## BeCd4O5 (space group No. 1), interstitial Cd (Cd_i)
ML-r²SCAN with HSE06 band edges results
remark: further charges may be stable
ε(+/0) − E_v: 1.62 eV

## CuGdS2 (space group No. 62), Ni substituting for Cu (NiCu)
ML-DFT-HSE06 results
remark: further charges may be stable
ε(+/0) − E_v: 0.70 eV

## InGa4Sb5 (space group No. 160), Si substituting for Ga (SiGa)
ML-DD-RSH-CAM results
remark: further charges may be stable
ε(+/0) − E_v: 0.62 eV

## V2Ba3P4S12O6 (space group No. 129), interstitial O (O_i)
ML-r²SCAN with HSE06 band edges results
remark: further charges may be stable
ε(+/0) − E_v: 0.55 eV